Machine-learning estimates for materials that may not exist (not first-principles results)

- amorphous Co73Ge18B5Ti4: ML-DFT (r2SCAN) (remark: a learned potential made the glass) density 8.46 g/cm³
- non-crystalline germanium-arsenic-antimony-tellurium (48 at.% Ge, 13 at.% As, 7 at.% Sb and 32 at.% Te): ML-r²SCAN+rVV10 (remark: a learned potential made the glass) density 5.45 g/cm³
- amorphous Y72Al21Si7 oxynitride with 20% N: ML-r²SCAN+rVV10 (remark: a learned potential made the glass) density 4.65 g/cm³
- amorphous Si83Y11La6 oxynitride with 67% N: ML-r²SCAN+rVV10 (remark: a learned potential made the glass) density 3.48 g/cm³
- non-crystalline Sn17.3Hf11.7Si4.3O66.7: ML-r²SCAN+rVV10 (remark: a learned potential made the glass) density 6.98 g/cm³
- non-crystalline Sr23.5Hf17.7O58.8: ML-r²SCAN+rVV10 (remark: a learned potential made the glass) density 6.39 g/cm³
- amorphous cobalt-nickel-boron (65 at.% Co, 27 at.% Ni and 8 at.% B): ML-DFT (r2SCAN) (remark: a learned potential made the glass) density 8.70 g/cm³
- non-crystalline silicon-arsenic-selenium-sulfur (13 at.% Si, 33 at.% As, 39 at.% Se and 15 at.% S): ML-r²SCAN+rVV10 (remark: a learned potential made the glass) density 3.65 g/cm³
- amorphous Fe45B40Zr15: ML-DFT (r2SCAN) (remark: a learned potential made the glass) density 6.69 g/cm³
- non-crystalline Al32.8Ba10.9O48.4N7.9: ML-r²SCAN+rVV10 (remark: a learned potential made the glass) density 3.82 g/cm³
- amorphous W63Al37: ML-DFT (r2SCAN) (remark: a learned potential made the glass) density 13.29 g/cm³
- non-crystalline Si16.7B16P2.8O64.5: ML-r²SCAN+rVV10 (remark: a learned potential made the glass) density 2.08 g/cm³